{"formula": "K2Hg3Ge2O8", "sg": "R-3", "xc": "ML-r2SCAN+rVV10", "shear modulus [GPa]": 19}